RbBa2GdTa2O9 (P-1) by ML-r2SCAN meta-GGA -> rigidity modulus 62 GPa